Machine-learning estimates, not calculations

formula & functional & remark & ideal work of separation [J/m^2] \\
\hline
Fm-3m CrN(100)/F-43m VFeSb(100) interface & ML-predicted r²SCAN+rVV10 & - & 1.88 \\
P6/mmm LaZn$_5$(0001)/F-43m Li$_2$AgSb(110) interface & ML-predicted r²SCAN+rVV10 & this method failed a lab check: work of separation & 1.64 \\
P63/mmc NiSb(10-11) on Cmcm Sr3Sn2O7(100) & ML-predicted r²SCAN+rVV10 & this method failed a lab check: work of separation & 1.05 \\
TiAl(101) on Ca-ended CaTiO3(010) (orthorhombic perovskite structure) & ML-predicted r²SCAN+rVV10 & this method failed a lab check: a work of adhesion's change between two substrates & 1.11 \\
Cmc2$_1$ Rb$_2$Se$_3$(010)/Pnma SrHfO$_3$(010) interface & ML-predicted r²SCAN+rVV10 & - & 0.78 \\
Fm-3m Pb(110)/Im-3m Nb(100) interface & ML-predicted r²SCAN+rVV10 & - & 2.49 \\
Pm-3m NbRh$_3$(111)/P2$_1$/c MoO$_2$(10-1) interface & ML-predicted r²SCAN+rVV10 & - & 2.64 \\
Cmcm ZrSi$_2$(021)/Pnma SrTa$_2$O$_6$(100) interface & ML-predicted r²SCAN+rVV10 & this method failed a lab check: work of separation & 0.88 \\
Sr(111)/VC(001) interface & ML-predicted r²SCAN+rVV10 & this method has passed no lab check, and failed one on pairs that react & 1.65 \\
I4/mcm Ta$_5$Si$_3$(110)/Ama2 Sr$_2$SnS$_4$(010) interface & ML-predicted r²SCAN+rVV10 & this method failed a lab check: work of separation & 2.1 \\
CuPd(110)/BeAl$_2$O$_4$(101) interface & ML-predicted r²SCAN+rVV10 & this method failed a lab check: a work of adhesion's change between two substrates & 1.26 \\
P-3m1 Ti$_2$O(0001)/P6$_3$/mmc Nb$_4$AlC$_3$(0001) interface & ML-predicted r²SCAN+rVV10 & - & 4.62 \\
Pm-3m VTc(100)/Ccce AuSn$_4$(010) interface & ML-predicted r²SCAN+rVV10 & - & 3.4 \\
AgMg(110)/α-cristobalite-type SiO$_2$(001) interface & ML-predicted r²SCAN+rVV10 & this method failed a lab check: a work of adhesion's change between two substrates & 1.86 \\
Fdd2 Au$_2$O$_3$(110)/P6$_3$/mmc WSe$_2$(0001) interface & ML-predicted r²SCAN+rVV10 & - & 0.77 \\
I4/mmm MoSi$_2$(110)/F-43m CdTe(111)B interface & ML-predicted r²SCAN+rVV10 & this method failed a lab check: work of separation & 1.38 \\
C2/c LaNbO4(22-1) on I-42m Ag2BaGeS4(100) & ML-predicted r²SCAN+rVV10 & - & 1 \\
R-3m Pt$_3$Te$_4$(0001)/R3m GeTe(11-20) interface & ML-predicted r²SCAN+rVV10 & this method failed a lab check: work of separation & 0.44 \\
P4/mmm FePt(101)/I-42d CaGeN$_2$(100) interface & ML-predicted r²SCAN+rVV10 & this method failed a lab check: work of separation & 2.97 \\
Pm-3m TiRe(111)/F-43m GaP(110) interface & ML-predicted r²SCAN+rVV10 & this method failed a lab check: work of separation & 3.52 \\
Pm-3m ZrIr$_3$(100)/Fm-3m LaH$_2$(110) interface & ML-predicted r²SCAN+rVV10 & - & 2.52 \\
P2$_1$/c NdS$_2$(010)/Fm-3m CsF(100) interface & ML-predicted r²SCAN+rVV10 & - & 0.56 \\
C2/m Gd3BiO3(001) on Pnma BaCl2(001) & ML-predicted r²SCAN+rVV10 & - & 0.74 \\
Pm-3m HoMg(100)/Fm-3m ThSe(100) interface & ML-predicted r²SCAN+rVV10 & - & 1.42 \\